Rh3ZnGa12 [P4/mmm] | ML-r2SCAN | ρ 7.79 g/cm3
BaCoUS3 [Cmcm] | ML-r2SCAN | saturation magnetic polarisation J_s 0.119 T
Ca6Rh3O14 [P3] | ML-HSE06 | optical birefringence 0.271
Au3P11 [Cm] | ML-r²SCAN shifted to the HSE06 gap | direct-transition absorption onset at α = 1 × 10⁴ cm⁻¹ 1.60 eV